The (210) face of C₁₂H₁₀Cl₃NO₃S (P2₁/m) (from the bulk band edges) was studied in ML-hybrid DFT (HSE06), where its valence band maximum below the vacuum level equals 6.57 eV. Within ML-DFT (r2SCAN), a film of crystalline Mo₃TaN₄ on a-ZrO₂, with 2 O/nm² at the interface (remark: a learned potential made the glass; this method failed a lab check) is found to have a Φm,eff of 4.14 eV. SrAcFeTaO₆ (Pc) was studied in ML-r2SCAN+U, where its estimated band-gap energy equals 2.57 eV. The (001) face of MgAg₆In₅ (C2/m) was studied in ML-DFT (r2SCAN), where its E_vac − EF equals 4.22 eV.